Output of a DFT surrogate for real and hypothetical materials (not first-principles results):

ML-r²SCAN with HSE06 band edges predicts that Mo substituting for Ta in trirutile-type MgTa2O6 (remark: further charges may be stable) has an acceptor ionization energy (-/0) of 3.34 eV. ML-r²SCAN+rVV10 gives KInSe2 (100) (space group I4/mcm, No. 140) an E_vac − E_VBM of 6.11 eV. ML-BEEF-vdW, on RPBE's structures predicts that the (121) surface of SrCdZr2O6 (space group P21/m) has a H adsorption energy (BEEF-vdW) of 0.31 eV. ML-r2SCAN predicts that C8H9N3O2S2 (space group P-1, No. 2) has an ε_inf of 3.17.